Zr4Al12Ag2Pt6Rh in Cmmm
functional: ML-r2SCAN
imaginary part of the interband dielectric function at 1.5 eV: 23.2

Zr$_{4}$ScC$_{2}$ in Cmcm, orthorhombic
functional: ML-r2SCAN
imaginary part of the interband dielectric function at 1.5 eV: 17.6

PtAl$_{2}$ in Fm$\bar{3}$m, cubic
functional: ML-r2SCAN
imaginary part of the interband dielectric function at 1.5 eV: 6.9

Nd$_{8}$In$_{3}$GaNi$_{16}$Au$_{12}$ in P$\bar{4}$m2, tetragonal
functional: ML-r2SCAN
imaginary part of the interband dielectric function at 1.5 eV: 25.7

Ta$_{10}$Ga$_{6}$N in P$\bar{3}$1m, trigonal
functional: ML-r2SCAN
imaginary part of the interband dielectric function at 1.5 eV: 26.4

Ca3RhSi3 in P-421m
functional: ML-r2SCAN
imaginary part of the interband dielectric function at 1.5 eV: 15.1

TaNb$_{4}$Sb$_{4}$ in I4/m, tetragonal
functional: ML-r2SCAN
imaginary part of the interband dielectric function at 1.5 eV: 24.1

FePd$_{2}$Al$_{2}$ in I4/mmm, tetragonal
functional: ML-r2SCAN
imaginary part of the interband dielectric function at 1.5 eV: 20.4